Neural-network predictions for real and hypothetical materials (not calculations)

* BaPdSc2O6 in Cmcm, orthorhombic: ML-r²SCAN effective mass of holes 2.57 mₑ